| Formula | Space group | Functional | Bulk modulus [GPa] |
|---|---|---|---|
| BaLi<sub>8</sub>Ge<sub>3</sub>I<sub>16</sub> | #1 | ML-r²SCAN+rVV10 | 16.3 |
| Hf<sub>7</sub>Ta<sub>7</sub>FeCo<sub>14</sub>Pd<sub>3</sub> | #225 | ML-r²SCAN | 195 |
| V<sub>2</sub>WC | #166 | ML-r²SCAN | 271 |
| Ag<sub>5</sub>SbS<sub>6</sub> | #12 | ML-r²SCAN | 73 |
| NaAl<sub>12</sub>Tl<sub>3</sub>Ga<sub>3</sub>Ag | #6 | ML-r²SCAN | 57 |
| In3AsS6 | C2 | ML-r²SCAN+rVV10 | 38.0 |
| P<sub>2</sub>SeS<sub>6</sub> | #146 | ML-r²SCAN+rVV10 | 19.7 |
| CsAg<sub>7</sub>In<sub>8</sub> | #186 | ML-DFT-LDA | 62 |